the α-CaF2 (111)/monoclinic Ba2ZnO3 (010) interface was studied in ML-r2SCAN+rVV10 (remark: this method failed a lab check), where its ideal work of separation (W_sep) equals 0.26 J m⁻².